Estimates, from a fitted model

Each compound, then its ML-estimated fundamental gap [eV]
SnS1.9Se0.1, 2.06
KLi2In3Se3S3, 2.82
SrTi0.97Sn0.03O3 (Pm-3m, No. 221), 3.22
DyInAg2Se4 (I-4, No. 82), 1.40
Pb0.999Sb0.001Te, 0.30
Ag6PS5I, 1.98
Zn0.5Hg0.5Te (F-43m, No. 216), 0.65
Ni2GaPN4 (I-4, No. 82), 2.37